{"formula": "Au(111) on top of Al-terminated AlB₂(101̄4) (aluminium diboride structure)", "xc": "ML-r2SCAN+rVV10", "remark": "this method failed a lab check", "interface separation energy [J/m^2]": 2.42}
{"formula": "CoAl(110) on top of In₂O₃(011̄2) (corundum structure)", "xc": "ML-r2SCAN+rVV10", "remark": "this method failed a lab check", "interface separation energy [J/m^2]": 2.19}
{"formula": "Ni(001) on top of Al₂SiO₅(101) (andalusite structure)", "xc": "ML-r2SCAN+rVV10", "remark": "this method failed a lab check", "interface separation energy [J/m^2]": 1.14}
{"formula": "W(110) on PbO(001) (litharge structure)", "xc": "ML-r2SCAN+rVV10", "remark": "this method failed a lab check", "interface separation energy [J/m^2]": 1.06}